Estimated by a model fitted to DFT

1. hexagonal La2O3 (P-3m1), Mg_La-V_La pair: surrogate HSE06 stabilization energy of the pair in Mg_La(-1) + v_La(-3) → Mg_La–v_La(-4) -0.13 eV
2. β-Ga2O3, Ag_Ga-Fe_Ga complex: ML-predicted HSE06 binding energy (positive if they attract) (Fermi level at the host's own trapped hole's level) 0.02 eV